Surrogate-model predictions

ML-predicted HSE06 gives a pair made of a sulfur-for-oxygen substitution and a tantalum-for-hafnium substitution in hafnium oxide (HfO<sub>2</sub>) (Pca2<sub>1</sub>, No. 29) (remark: shallow levels aren't counted) a (−/0) thermodynamic transition level above the valence band edge of 4.87 eV.